Machine-learning estimates, not calculations

surrogate HSE06 run on wurtzite AlN, O on N's site next to interstitial O finished: complex binding energy, O_N(+1) + O_i(0) → O_N–O_i(+1) = 0.45 eV
surrogate HSE06 run on diamond cubic Si (Fd-3m), P-on-Si substitution in the first coordination shell of an extra C atom between lattice sites finished: binding energy for E_F pinned at mid-gap = 0.42 eV
ML-estimated HSE06 run on zinc-blende InP, complex of As at an In site and an As_In substitution finished: energy released by the reaction As_In(0) + As_In(+1) → As_In–As_In(+1) = 0.36 eV
ML-predicted HSE06 run on rock-salt MgO, complex of substitutional lanthanum on the magnesium sublattice and the magnesium vacancy finished: complex binding energy with E_F at the conduction band's bottom = 1.21 eV
ML-predicted HSE06 run on wurtzite BeO (P63mc), Cu on Be's site next to interstitial N finished: binding energy of the pair in charge state -4 = -0.64 eV
estimated HSE06 run on zinc-blende GaP (F-43m), H interstitial adjacent to the F_P substitutional defect finished: binding energy associated with F_P(+2) + H_i(+1) → F_P–H_i(+3) = 0.03 eV
ML-HSE06 run on cubic Y2O3, Li on the Y sublattice directly beside a vacancy on the O sublattice finished: defect-pair binding energy for Li_Y(-2) + v_O(0) → Li_Y–v_O(-2) = 0.26 eV
ML-estimated HSE06 run on zinc-blende SiGe (F-43m), Li_i-Li_i complex, an ordered alloy finished: neutral binding energy = 0.06 eV
estimated HSE06 run on β-Ga2O3 (C2/m), C_O-V_Ga complex finished: Fermi-level-dependent binding energy at the host's own trapped hole's level = 6.51 eV
estimated HSE06 run on 4H-SiC, F on Si's site next to Mg on Si's site finished: energy lowering upon pairing, F_Si(+1) + Mg_Si(-2) → F_Si–Mg_Si(-1) = 1.95 eV
ML-predicted HSE06 run on monoclinic HfO2, single Cr interstitial directly beside substitutional Ag on the Hf site finished: binding energy (positive if they attract) (Fermi level at the host's own trapped hole's level) = 0.74 eV
ML-predicted HSE06 run on Hf0.5Zr0.5O2 in hafnia's polar orthorhombic form, with Hf and Zr in alternate (001) planes, Ge replacing a Zr atom paired with Na replacing a Hf atom finished: energy released by the reaction Ge_Zr(0) + Na_Hf(-3) → Ge_Zr–Na_Hf(-3) = 0.44 eV
surrogate HSE06 run on c-BN, nearest-neighbour configuration of a single Ti atom replacing B and the Re_B substitutional defect finished: binding energy with the Fermi level at the conduction band's bottom = 1.37 eV
surrogate HSE06 run on diamond-cubic germanium, vanadium interstitial adjacent to substitutional Al finished: complex binding energy for Al_Ge[1-] + vanadiumᵢ[1+] -> (Al_Ge-vanadiumᵢ)[0] (isolated defects minus complex) = 0.6 eV
ML-predicted HSE06 run on molybdenite (MoS2) (P63/mmc), missing Mo atom beside Y on the Mo site finished: binding energy at E_F = mid-gap = 1.06 eV
ML-HSE06 run on zinc-blende GaAs, In_Ga substitutional defect as a nearest neighbour of one Ca atom in place of a host Ga atom finished: binding energy, neutral complex from neutral partners = -0.05 eV
surrogate HSE06 run on ceria (CeO2) (Fm-3m), complex of Ge replacing a Ce atom and Hf in place of one Ce atom finished: charge-neutral pair binding energy = 0.27 eV
estimated HSE06 run on sphalerite-type CdTe, O at a site normally held by Te with one O atom in place of a host Te atom as its nearest neighbour finished: energy gain upon O_Te(0) + O_Te(0) → O_Te–O_Te(0) = 0.16 eV
estimated HSE06 run on cubic diamond (C), boron substituting for carbon next to silicon on the carbon site finished: binding energy (attraction positive) for B_C(-1) + Si_C(0) + h⁺ → B_C–Si_C(0) = 0.29 eV
estimated HSE06 run on bixbyite In2O3 (Ia-3), nearest-neighbour pair of the As-on-O substitution and a single Mn atom replacing In finished: binding energy (attraction positive) for As_O(+5) + Mn_In(0) → As_O–Mn_In(+5) = 0.96 eV
surrogate HSE06 run on wurtzite ZnO, complex of substitutional Al on the Zn site and the P-on-O substitution at nearest-neighbour separation finished: complex binding energy, Al_Zn(+1) + P_O(0) → Al_Zn–P_O(+1) = -0.05 eV
estimated HSE06 run on β-Si3N4, Ga on Si's site next to Si on N's site finished: binding energy evaluated at the conduction band's bottom = -0.48 eV
ML-estimated HSE06 run on monoclinic ZrO2, F-on-O substitution next to substitutional As on the Zr site finished: binding energy of the +2 complex = 0.04 eV
surrogate HSE06 run on hexagonal La2O3, Te at a site normally held by O and one Li atom in an interstitial position side by side finished: binding energy (positive if they attract) (between neutral defects) = 0.36 eV
ML-estimated HSE06 run on wurtzite GaN (P63mc), complex of a Co atom at an interstitial site and an extra, interstitial F atom finished: complex binding energy, Co_i(+2) + F_i(0) → Co_i–F_i(+2) = 1.36 eV
ML-estimated HSE06 run on InGaZnO4 (P2/m), Re on Zn's site next to Ti on In's site, an ordered alloy finished: stabilization energy of the pair in Re_Zn(+2) + Ti_In(+1) → Re_Zn–Ti_In(+3) = -0.48 eV
estimated HSE06 run on Si2N2O (Cmc21), 1NN complex of an interstitial Na atom with the Na interstitial finished: binding energy associated with Na_i(+1) + Na_i(+1) → Na_i–Na_i(+2) = -0.62 eV
estimated HSE06 run on 2H-WSe2 (P63/mmc), Mg on W's site next to interstitial Cu finished: binding energy associated with Mg_W(-1) + Cu_i(+1) → Mg_W–Cu_i(0) = 0.82 eV
estimated HSE06 run on zinc-blende AlAs, Ga on Al's site next to O on As's site finished: binding energy with the Fermi level at the valence band's top = 0.21 eV
ML-predicted HSE06 run on rutile GeO2, As at a site normally held by O adjacent to the Al-on-Ge substitution finished: stabilization energy of the pair in Al_Ge(-1) + As_O(-1) → Al_Ge–As_O(-2) = -0.67 eV
estimated HSE06 run on zinc-blende ZnS (F-43m), Li on Zn's site next to a vacancy of S finished: binding energy at E_F = the valence band's top = 1.17 eV
ML-HSE06 run on alpha-Al2O3, complex of a single Sn atom replacing Al and the O vacancy at nearest-neighbour separation finished: binding energy associated with Sn_Al(+1) + v_O(+2) → Sn_Al–v_O(+3) = -0.83 eV